Estimates for ideal, clean interfaces

| Formula | Functional | Work of separation per unit area [J m-2] |
|---|---|---|
| hexagonal Ti5Si3 (10-10) covered by hexagonal ThNi2 (10-10) | ML-r2SCAN+rVV10 | 4.69 |
| cubic Mg2Si (111) covered by tetragonal Cs2HgO2 (101) | ML-r2SCAN+rVV10 | 0.9 |